# Learned estimates of DFT results for possibly hypothetical materials (not first-principles results)

ML-DFT-HSE06 run on Ba2TaAl2TlO10 (C2) finished: predicted band gap = 3.21 eV
ML-GW (G₀W₀@r2SCAN) run on PdCaSrO4 (Pbcm, No. 57) finished: predicted band gap = 1.84 eV
ML-DFT-HSE06 run on Eu3SbO7 (Cmcm) finished: predicted band gap = 3.04 eV
ML-DD-r2SCANH with spin-orbit coupling run on GaZn2LiS4 (I-42m, No. 121) finished: predicted band gap = 4.41 eV
ML-DFT-HSE06 run on Cu5CdTm3Sb2S11 (C2, No. 5) (remark: 4f levels left out) finished: predicted band gap = 1.97 eV
ML-DFT-HSE06 run on V2Ca2Sr4N2O9 (P-3m1, No. 164) finished: predicted band gap = 3.17 eV
ML-GW (G₀W₀@r2SCAN) run on NiCdCr2S4O4 (Fdd2, No. 43) finished: predicted band gap = 1.21 eV
ML-DD-r2SCANH with spin-orbit coupling run on VMg2O4Br (Pbcm, No. 57) finished: predicted band gap = 5.53 eV
ML-DFT-HSE06 run on CuC3O4S5 (P21/c, No. 14) finished: predicted band gap = 1.94 eV
ML-DFT-HSE06 run on GdNa2LiBr6 (R3, No. 146) finished: predicted band gap = 5.24 eV
ML-DFT-HSE06 run on CuY3S2 (Fddd, No. 70) finished: predicted band gap = 0.00 eV
ML-DFT-HSE06 run on Au4NiCd3S16 (C2/m, No. 12) finished: predicted band gap = 0.97 eV
ML-DFT-HSE06 run on TlRb2SbBr6 (C2, No. 5) finished: predicted band gap = 2.25 eV
ML-GW (G₀W₀@r2SCAN) run on LuRb3F6 (C2/m, No. 12) finished: predicted band gap = 9.99 eV
ML-DFT-HSE06 run on Ga3Si4Ge27 (P4122) finished: predicted band gap = 0.15 eV
ML-DFT-HSE06 run on CaB2C6 (Fmm2, No. 42) finished: predicted band gap = 0.81 eV
ML-DFT-HSE06 run on MoNbInO7 (Pca21, No. 29) finished: predicted band gap = 3.51 eV
ML-GW (G₀W₀@r2SCAN) run on GePbO4 (P42/mnm, No. 136) finished: predicted band gap = 1.30 eV
ML-DFT-HSE06 run on Fe2Ga2V6Al2Ba3O20 (P-1, No. 2) finished: predicted band gap = 2.18 eV
ML-DFT-HSE06 run on Sn3Ge6CF25 (Pca21) finished: predicted band gap = 4.87 eV
ML-HSE06+D3 run on Ga2ZnSe4 (P-3m1, No. 164) finished: predicted band gap = 0.68 eV
ML-DFT-HSE06 run on In2HgTe3Se (P1, No. 1) finished: predicted band gap = 1.26 eV
ML-DFT-HSE06 run on Ti2Ce2O5S2 (I4/mmm, No. 139) finished: predicted band gap = 0.92 eV
ML-DFT-HSE06 run on NpCa2KO6 (R3, No. 146) finished: predicted band gap = 3.25 eV
ML-DFT-HSE06 run on BeMnTeO6 (Fmmm) finished: predicted band gap = 2.73 eV
ML-DFT-HSE06 run on TlCdVBr6 (C2) finished: predicted band gap = 2.09 eV
ML-DFT-HSE06 run on BiAsF8 (P21/m, No. 11) finished: predicted band gap = 6.13 eV
ML-DFT-HSE06 run on PuY3K3S8 (R-3m, No. 166) finished: predicted band gap = 2.09 eV
ML-DFT-HSE06 run on Au32TeS31 (Pm-3m, No. 221) finished: predicted band gap = 0.09 eV
ML-DD-r2SCANH run on Tl2Ti7SrTe3O22 (R-3m, No. 166) finished: predicted band gap = 3.69 eV
ML-GW (G₀W₀@r2SCAN) run on Tb2BaSe4 (Pm, No. 6) (remark: 4f levels left out) finished: predicted band gap = 2.56 eV
ML-DFT-HSE06 run on PdSr2F6 (P-31m, No. 162) finished: predicted band gap = 4.44 eV